We used a machine-learned model to estimate what the named method would give for every value below; these are not calculations or measurements. Some random noise has been added.

With the ML-estimated r2SCAN functional, the segregation energy for an interface between Yb and Si(111) containing interstitial W (remark: an idealized interface) works out to about -1.14 eV.
The table lists the ML-estimated r2SCAN segregation energy per dopant atom for the TiPt3 (relaxed from COD 1539263)/Si(111) interface with Ge at a site normally held by Si (remark: an idealized interface) as 0.00 eV.
For an interstitial Cl atom where Os meets Si(111) (remark: an idealized interface), the ML-estimated r2SCAN segregation energy is -3.05 eV.
The short answer is that the ML-estimated r2SCAN interface segregation energy (referenced to the dopant inside the semiconductor, negative if the best interface site attracts it) for an interstitial S atom at the interface between amorphous Si0.7Ge0.3O2 and Si(001) (remark: an idealized interface; a learned potential made the glass) is -1.3 eV.
The table lists the ML-estimated r2SCAN dopant segregation energy (best interface site relative to the semiconductor interior, negative if the interface is preferred) for an extra Au atom between lattice sites at the junction of Ti5Sn3 and Si(111) (remark: an idealized interface) as -3.05 eV.
What does ML-estimated r2SCAN give for the dopant segregation energy (best interface site relative to the semiconductor interior, negative if the interface is preferred) of Te occupying one Si site at the interface between Ta3Au and Si(110) (remark: an idealized interface)? -2.02 eV.
When the Se_Si substitutional defect at the HfRu/Si(110) interface (remark: an idealized interface) is treated with ML-estimated r2SCAN, the bulk-to-interface segregation energy is -1.9 eV.
ML-estimated r2SCAN best-site segregation energy for one B atom in place of a host Si atom where Mg meets Si(111) (remark: an idealized interface): -1.0 eV.
At the ML-estimated r2SCAN level, the interfacial segregation energy for the Cl_i defect at the interface of Si(110) with an overlayer of PdSi (MnP type) (remark: an idealized interface) is -2.8 eV.
The segregation energy (best interface site versus semiconductor bulk, negative values favour pile-up) for the Se_Si substitutional defect at the interface of SiGe3(001) with an overlayer of amorphous Hf0.7Ga0.3O1.85 (remark: an idealized interface; a learned potential made the glass), according to ML-estimated r2SCAN, is -1.3 eV.
Our ML-estimated r2SCAN estimate of the segregation energy (negative when the best interface site is more stable than a site inside the semiconductor) for a single Zr interstitial at the interface of amorphous HfO2 on Ge(001) (remark: an idealized interface; a learned potential made the glass) is -4.7 eV.
The table lists the ML-estimated r2SCAN segregation energy for the Nb interstitial at the RhGa (relaxed from COD 1540930)/Si(111) interface (remark: an idealized interface) as -2.68 eV.
Using ML-estimated r2SCAN, we find that the interfacial segregation energy for interstitial Cr at the interface of Si(001) with an overlayer of TiPt3 (relaxed from COD 1539263) (remark: an idealized interface) is about -1.0 eV.
The predicted dopant segregation energy for a substitutional Se atom at the boundary between Si(110) and a film of Sc2Pt (remark: an idealized interface), using ML-estimated r2SCAN, is -1.8 eV.
The value we adopt for the ML-estimated r2SCAN interface segregation energy of one Li atom in an interstitial position at an interface site in the amorphous HfSiO4/Si(001) stack (remark: an idealized interface; a learned potential made the glass) is about -1.9 eV.
ML-estimated r2SCAN predicts the segregation energy (negative when the best interface site is more stable than a site inside the semiconductor) for substitutional B on the Ge site at the junction of NiAs2 (relaxed from COD 9012572) and Ge(001) (remark: an idealized interface) to be -0.4 eV.
Evaluating the dopant segregation energy (best interface site relative to the semiconductor interior, negative if the interface is preferred) for interstitial O at the interface of SiGe(110) with an overlayer of V3Si (remark: an idealized interface) with ML-estimated r2SCAN gives -1.4 eV.
For the B_i defect at the interface of ZrW2 on Si(001) (remark: an idealized interface), the segregation energy (energy change on moving the dopant from inside the semiconductor to its most stable interface site) expected from ML-estimated r2SCAN is about -3.9 eV.
